Calculated results with some random noise added

wurtzite AlN, Si on the Al sublattice paired with the Ti_Al substitutional defect at nearest-neighbour distance by approximate HSE06 => binding energy of the +1 complex -0.04 eV
monoclinic ZrO2 [P21/c], single Mg atom replacing Zr in the first coordination shell of F substituting for O by approximate HSE06 (remark: the host may rearrange around F_O–Mg_Zr(+1)) => complex binding energy, F_O(+1) + Mg_Zr(0) → F_O–Mg_Zr(+1) -0.1 eV